Estimates for ideal, clean interfaces

According to estimated r2SCAN+rVV10, Cu(001) on TiSi(001) (FeB structure) (remark: this method has passed no lab check, and failed one on pairs that react) has a work of separation of 2.92 J/m². According to estimated r2SCAN+rVV10, Fm-3m Al(100) on P63/mmc Nb2AlC(0001) has a work of separation of 4.28 J/m². At the estimated r2SCAN+rVV10 level, a cubic YPt3(100)/tetragonal NbAs(001) stack shows a work of separation of 4.84 J/m². At the estimated r2SCAN+rVV10 level, a cubic NdMg2(100)/hexagonal PtSn(10-11) stack shows a work of separation of 3.09 J/m². At the estimated r2SCAN+rVV10 level, a monoclinic CuAl(001)/rhombohedral NaInSe2(10-14) stack (remark: this method failed a lab check: work of separation) shows a work of separation of 1.06 J/m². At the estimated r2SCAN+rVV10 level, a hexagonal Nb2GaC(0001)/rhombohedral AgScO2(0001) stack (remark: this method failed a lab check: work of separation) shows a work of separation of 2.35 J/m². According to estimated r2SCAN+rVV10, a rhombohedral TeO3(01-12)/rhombohedral Cr2O3(10-11) stack has a work of separation of 2.44 J/m². According to estimated r2SCAN+rVV10, P3121 Se(10-10) on Amm2 BaTiO3(010) has a work of separation of 0.34 J/m².